Machine-learning estimates, not calculations

Task: estimate the ML-HSE06 result for a complex of Mo on the Ga site and an interstitial C atom in wurtzite gallium nitride.
Answer: pair binding energy ((Mo_Ga-C_i)¹⁺ from Mo_Ga¹⁺ + C_i⁰, > 0 is attractive) 1.36 eV

Task: estimate the ML-predicted HSE06 result for a complex of Sn on the Zn site and a Zn self-interstitial in wurtzite zinc oxide.
Answer: pair binding energy (Fermi energy at the valence band edge, > 0 is attractive) -1.9 eV

Q: What does surrogate HSE06 give for a complex of a vacancy on the O sublattice and an interstitial Fe atom in IGZO (InGaZnO4) (P2/m) (an ordered alloy)?
A: The pair binding energy ((V_O-Fe_i)⁰ from V_O⁰ + Fe_i⁰, > 0 is attractive) is 0.67 eV.

Q: What does surrogate HSE06 give for a complex of In on the Si site and an interstitial C atom in β-silicon nitride?
A: The pair binding energy ((In_Si-C_i)¹⁺ from In_Si¹⁻ + C_i²⁺, > 0 is attractive) is 1.68 eV.

Task: estimate the ML-predicted HSE06 result for a complex of Hf on the Si site and a vacancy on the Si sublattice in zinc-blende SiGe (an ordered alloy).
Answer: pair binding energy ((Hf_Si-V_Si)⁰ from Hf_Si⁰ + V_Si⁰, > 0 is attractive) 0.42 eV

Q: What does ML-estimated HSE06 give for C on O's site next to interstitial Mn in monoclinic ZrO2 (P21/c)?
A: The pair binding energy ((C_O-Mn_i)³⁺ from C_O²⁺ + Mn_i¹⁺, > 0 is attractive) is 1.28 eV.

Task: estimate the ML-predicted HSE06 result for Ga on P's site next to P on In's site in zinc-blende InP (F-43m).
Answer: pair binding energy ((Ga_P-P_In)⁰ from Ga_P¹⁻ + P_In¹⁺, > 0 is attractive) 2.19 eV

Q: What does estimated HSE06 give for Ag on Hf's site next to Al on Hf's site in HfZrO4 (Pc) (an ordered alloy)?
A: The pair binding energy ((Ag_Hf-Al_Hf)⁴⁻ from Ag_Hf³⁻ + Al_Hf¹⁻, > 0 is attractive) is -0.01 eV.

Q: What does ML-estimated HSE06 give for a complex of Be on the Ga site and Sb on the Ga site in beta-gallium oxide?
A: The pair binding energy ((Be_Ga-Sb_Ga)¹⁺ from Be_Ga¹⁻ + Sb_Ga²⁺, > 0 is attractive) is 1.03 eV.

Task: estimate the ML-estimated HSE06 result for a complex of a Pd substitutional and an interstitial Co atom in c-silicon.
Answer: pair binding energy ((Pd_Si-Co_i)¹⁺ from Pd_Si⁰ + Co_i¹⁺, > 0 is attractive) 0.6 eV

Task: estimate the ML-predicted HSE06 result for a complex of As on the Si site and Mg on the C site in 3C-silicon carbide (F-43m).
Answer: pair binding energy (Fermi energy at the valence band edge, > 0 is attractive) -0.22 eV

Task: estimate the surrogate HSE06 result for a complex of Be on the Hf site and F on the O site in monoclinic hafnium oxide.
Answer: pair binding energy (neutral defects, > 0 is attractive) 4.92 eV

Q: What does ML-predicted HSE06 give for a complex of F on the O site and an interstitial Li atom in hexagonal lanthanum oxide (P-3m1)?
A: The pair binding energy (neutral defects, > 0 is attractive) is 0.45 eV.

Task: estimate the ML-predicted HSE06 result for a complex of a Mg substitutional and a Sb substitutional in diamond-cubic germanium (Fd-3m).
Answer: pair binding energy ((Mg_Ge-Sb_Ge)¹⁻ from Mg_Ge²⁻ + Sb_Ge¹⁺, > 0 is attractive) 0.81 eV

Task: estimate the ML-estimated HSE06 result for a complex of an interstitial Be atom and an interstitial Li atom in corundum (alumina).
Answer: pair binding energy (neutral defects, > 0 is attractive) 0.89 eV

Task: estimate the ML-predicted HSE06 result for Se on C's site next to a vacancy of C in C (Fd-3m).
Answer: pair binding energy ((Se_C-V_C)²⁻ from Se_C⁰ + V_C²⁻, > 0 is attractive) 9.29 eV

Task: estimate the estimated HSE06 result for Sc on Cu's site next to Zn on Cu's site in Cu2O (Pn-3m).
Answer: pair binding energy ((Sc_Cu-Zn_Cu)⁰ from Sc_Cu⁰ + Zn_Cu⁰, > 0 is attractive) 0.43 eV

Q: What does ML-predicted HSE06 give for a complex of W on the In site and an interstitial vanadium atom in c-indium oxide?
A: The pair binding energy ((W_In-vanadium_i)⁶⁺ from W_In³⁺ + vanadium_i³⁺, > 0 is attractive) is -2.64 eV.

Q: What does estimated HSE06 give for a complex of Cl on the Se site and P on the Zn site in cubic zinc selenide?
A: The pair binding energy (Fermi energy at the conduction band edge, > 0 is attractive) is 1.12 eV.

Q: What does estimated HSE06 give for a complex of Hf on the Cd site and Hf on the Cd site in zinc-blende cadmium telluride (F-43m)?
A: The pair binding energy (neutral defects, > 0 is attractive) is 0.24 eV.

Q: What does ML-predicted HSE06 give for a complex of Si on the N site and Zn on the Al site in wurtzite aluminum nitride?
A: The pair binding energy (Fermi energy at mid-gap, > 0 is attractive) is 0.34 eV.

Task: estimate the ML-estimated HSE06 result for a complex of Hf on the Y site and Ti on the Y site in cubic yttrium oxide (Ia-3).
Answer: pair binding energy ((Hf_Y-Ti_Y)¹⁻ from Hf_Y⁰ + Ti_Y¹⁻, > 0 is attractive) 0.29 eV

Task: estimate the surrogate HSE06 result for a complex of an interstitial Cu atom and an interstitial H atom in α-quartz silica.
Answer: pair binding energy (neutral defects, > 0 is attractive) 4.11 eV

Task: estimate the estimated HSE06 result for a complex of Si on the Ge site and Zn on the Ge site in alpha-quartz germanium dioxide (P3121).
Answer: pair binding energy ((Si_Ge-Zn_Ge)²⁻ from Si_Ge⁰ + Zn_Ge²⁻, > 0 is attractive) 0.16 eV